Machine-learning estimates, not calculations

ML-estimated r2SCAN gives C(i) with charge 0 in SnO2 (P42/mnm) (rutile) a rate-limiting migration barrier of 1.77 eV.
estimated HSE06 predicts that P substituting for Ge beside H substituting for Ge in α-Ge has a binding energy at E_F = mid-gap of 0.78 eV.
ML-estimated HSE06 predicts that the Lu_Si-S_N pair in β-Si3N4 (P63/m) (remark: shallow levels aren't counted) has a 0/-2 thermodynamic level (from VBM) of 5.02 eV.
ML-estimated HSE06 gives a complex of barium substituting for hafnium and carbon at an oxygen site in polar orthorhombic HfO2 (remark: shallow levels aren't counted) a location of ε(+4/+2) above the valence band edge of 2.9 eV.
ML-r2SCAN predicts that Ta hopping via vacancies in BeO (P63mc) (wurtzite, on Be's site, paired with a vacancy of Be, charge -1) has a kinetic barrier to long-range diffusion of 2.48 eV.
ML-estimated HSE06 gives a nearest-neighbor pair of a Sn atom occupying a Zr site and a Ge atom occupying a Zr site in monoclinic ZrO2 (P21/c) a charge-conserving binding energy for Ge_Zr(-2) + Sn_Zr(-2) → Ge_Zr–Sn_Zr(-4) of -0.37 eV.
ML-estimated HSE06 predicts that As on the S site paired with a S vacancy carrying total charge -1 in zinc-blende ZnS has a kinetic barrier to long-range diffusion of 2.76 eV.
ML-HSE06 predicts that a complex of an extra Mn atom between lattice sites and substitutional Pt on the Si site at nearest-neighbour separation in diamond cubic Si (Fd-3m) (remark: shallow levels aren't counted) has a location of ε(0/-1) above the valence band edge of 0.95 eV.
estimated HSE06 gives substitutional lithium on the aluminum sublattice next to a manganese atom occupying an aluminum site in wurtzite AlN a binding energy for all-neutral constituents of 1.6 eV.
ML-estimated r2SCAN predicts that the Cu_C–V_C complex in TaC (Fm-3m) (rock-salt) has an energy barrier for diffusion (excluding formation) of 4.05 eV.
ML-estimated HSE06 predicts that the 1NN complex of Hf on the Zn sublattice with Al at a site normally held by Zn in ZnTe (F-43m) (remark: shallow levels aren't counted) has a transition level above valence band (+3/+1) of 1.14 eV.
ML-estimated HSE06 gives Nb on Mo's site next to Sb on Mo's site in molybdenite (MoS2) (P63/mmc) a binding energy evaluated at the conduction band's bottom of -0.47 eV.
ML-estimated r2SCAN predicts that Cl substituting Si and migrating via a Si vacancy in charge state 0 in SiC (4H) has a migration energy of 4.92 eV.
ML-predicted r2SCAN gives Co_int [0] in GaN (wurtzite) a migration energy of 0.7 eV.
ML-estimated r2SCAN gives the 0 state of the interstitial Si atom in GaSb (zinc-blende) a migration energy of 0.55 eV.
surrogate HSE06 predicts that the nearest-neighbour pair of B at a site normally held by Ge and S substituting for Si in SiGe, ordered as zinc blende (the real alloy is random) (remark: shallow levels aren't counted) has a E(0/-1) − E_VBM of 0.97 eV.
ML-r2SCAN gives the -1 state of N on interstitial sites in zircon, ZrSiO4 a migration barrier of 1.29 eV.
surrogate HSE06 gives silicon replacing an oxygen atom paired with tungsten at a strontium site in tetragonal SrTiO3 (I4/mcm) a complex binding energy, Si_O(-2) + W_Sr(+1) → Si_O–W_Sr(-1) of 1.28 eV.
ML-HSE06 gives the nearest-neighbour configuration of the Cl_O substitutional defect and the Br_O substitutional defect in rutile TiO2 a binding energy (positive if they attract) (Fermi level at the host's own trapped hole's level) of -0.13 eV.
estimated HSE06 gives a single Cd atom replacing Zn as a nearest neighbour of Ag at a site normally held by Zn in wurtzite ZnO a pair binding energy at total charge 0 of 0.15 eV.
estimated HSE06 predicts that Cd on Al's site next to Si on La's site in rhombohedral LaAlO3 (R-3c) has a binding energy in the neutral charge state of 4.75 eV.
surrogate HSE06 predicts that the first-neighbour pair formed by Sb substituting for Ga and C at an interstitial site in beta-Ga2O3 has a reaction energy gain for Sb_Ga(+2) + C_i(+1) → Sb_Ga–C_i(+3) of -0.88 eV.
ML-r2SCAN gives the Ru interstitial in the +3 charge state in LiTaO3 (rhombohedral) a diffusion barrier of 2.34 eV.
surrogate HSE06 predicts that the Nb_Al-Sn_Al pair in α-Al2O3 has a binding energy (positive if they attract) (Fermi level at the conduction band's bottom) of 0.5 eV.
estimated HSE06 predicts that Ag migration by the vacancy mechanism in BAs (F-43m) (zinc-blende, on B's site, paired with a vacancy of B, charge -1) has a migration barrier of 3.75 eV.
ML-estimated HSE06 gives a C atom occupying an In site next to Ni on the In site in bixbyite In2O3 a pair binding energy at total charge 0 of 0.78 eV.
surrogate HSE06 gives a complex of the Be_W substitutional defect and a single Re atom replacing W at nearest-neighbour separation in bulk 2H-WS2 (remark: shallow levels aren't counted) a transition level above valence band (0/-1) of 0.16 eV.
surrogate HSE06 gives the nearest-neighbour configuration of substitutional B on the Sc site and substitutional Mn on the Sc site in cubic Sc2O3 (Ia-3) a binding energy associated with B_Sc(0) + Mn_Sc(0) → B_Sc–Mn_Sc(0) of 0.47 eV.
ML-predicted HSE06 predicts that a Lu atom occupying a Si site next to Ti replacing a Si atom in HfSiO4 (I41/amd) (remark: shallow levels aren't counted) has a +2/+1 level, VBM-referenced of 0.13 eV.
ML-predicted HSE06 predicts that a complex of a B_Ga substitution and Be in place of one Ga atom in zinc-blende GaAs (F-43m) has a binding energy (positive if they attract) (Fermi level at the valence band's top) of -0.07 eV.
ML-predicted HSE06 gives an interstitial Mn atom as a nearest neighbour of C at a site normally held by La in hexagonal La2O3 (P-3m1) a binding energy of the +4 complex of 1.61 eV.
estimated HSE06 predicts that Ce occupying one O site and one Be atom in place of a host Ce atom side by side in cubic CeO2 (remark: shallow levels aren't counted) has a ε(+7/+5) measured down from the conduction band edge of 2.97 eV.